Estimated by a model fitted to DFT

## hexagonal AlB$_{2}$ (0001) on top of cubic ZnS (110)
surrogate r2SCAN+rVV10 results
remark: this method failed a lab check: work of separation
interface separation energy: 0.62 J m⁻²

## tetragonal Nb$_{5}$Te$_{4}$ (110) on top of trigonal PtSe$_{2}$ (0001)
surrogate r2SCAN+rVV10 results
interface separation energy: 0.4 J m⁻²

## α-V$_{2}$C (111) on top of wolframite InNbO$_{4}$ (11$\bar{1}$)
surrogate r2SCAN+rVV10 results
remark: this method failed a lab check: work of separation
interface separation energy: 2.9 J m⁻²

## orthorhombic SrHfO$_{3}$ (010) on top of tetragonal BaMoO$_{4}$ (001)
surrogate r2SCAN+rVV10 results
interface separation energy: 1.47 J m⁻²

## P-3m1 Ta2C(0001) on Cmcm Pd3S(001)
surrogate r2SCAN+rVV10 results
interface separation energy: 4.22 J m⁻²

## cubic Ca (100) on top of tetragonal Cr$_{5}$B$_{3}$ (101)
surrogate r2SCAN+rVV10 results
interface separation energy: 2.62 J m⁻²

## V(110) on Nb-ended Nb2AlC(0001) (211 MAX structure)
surrogate r2SCAN+rVV10 results
remark: this method has passed no lab check, and failed one on pairs that react
work of interfacial separation per unit area: 5.3 J m⁻²

## 1T'-MoTe$_{2}$ (001) on top of Mn5Si3-type Y$_{5}$Si$_{3}$ (10$\bar{1}$0)
surrogate r2SCAN+rVV10 results
interface separation energy: 1.56 J m⁻²

## cubic NbC (100) on top of cubic LuMg (110)
surrogate r2SCAN+rVV10 results
interface separation energy: 2.71 J m⁻²

## tetragonal FePt (101) on top of tetragonal Co$_{2}$B (211)
surrogate r2SCAN+rVV10 results
interface separation energy: 3.9 J m⁻²

## tetragonal Cr$_{5}$B$_{3}$ (101) on top of tetragonal MnIr (112)
surrogate r2SCAN+rVV10 results
interface separation energy: 5.08 J m⁻²

## cubic Ge (100) on top of cubic Si (110)
surrogate r2SCAN+rVV10 results
interface separation energy: 2.06 J m⁻²

## Sr (111)/NbSi$_{2}$ (0001)
surrogate r2SCAN+rVV10 results
remark: this method has passed no lab check, and failed one on pairs that react
work of interfacial separation per unit area: 1.86 J m⁻²

## I41/amd BaCu2O2(112) on P-3m1 CaMg2As2(10-11)
surrogate r2SCAN+rVV10 results
interface separation energy: 0.94 J m⁻²

## fcc Al (100) on top of hexagonal PdTe (10$\bar{1}$1)
surrogate r2SCAN+rVV10 results
interface separation energy: 1.98 J m⁻²

## Pbcn Rh2O3(100) on I-4 ZnGa2S4(100)
surrogate r2SCAN+rVV10 results
interface separation energy: 1.13 J m⁻²

## hexagonal PdTe (0001) on top of rhombohedral KErS$_{2}$ (0001)
surrogate r2SCAN+rVV10 results
remark: this method failed a lab check: work of separation
interface separation energy: 0.48 J m⁻²

## V (110)/WO$_{3}$ (001)
surrogate r2SCAN+rVV10 results
remark: this method failed a lab check: a work of adhesion's change between two substrates
work of interfacial separation per unit area: 3.12 J m⁻²

## antiperovskite Ti$_{3}$AlN (111) on top of fcc Pd (111)
surrogate r2SCAN+rVV10 results
interface separation energy: 5.31 J m⁻²

## tetragonal CdSnAs$_{2}$ (100) on top of cubic GaSb (100)
surrogate r2SCAN+rVV10 results
interface separation energy: 1.22 J m⁻²

## rhombohedral LiPb (01$\bar{1}$2) on top of trigonal Li$_{2}$CeP$_{2}$ (0001)
surrogate r2SCAN+rVV10 results
remark: this method failed a lab check: work of separation
interface separation energy: 0.68 J m⁻²

## Fm-3m ZrC(100) on Cmc21 Si2N2O(110)
surrogate r2SCAN+rVV10 results
remark: this method failed a lab check: work of separation
interface separation energy: 1.72 J m⁻²

## P63/mmc Ti(10-11) on P63/mmc NbSe2(0001)
surrogate r2SCAN+rVV10 results
interface separation energy: 2.95 J m⁻²

## CrB-type NiB (110) on top of hexagonal LiO (0001)
surrogate r2SCAN+rVV10 results
remark: this method failed a lab check: work of separation
interface separation energy: 1.09 J m⁻²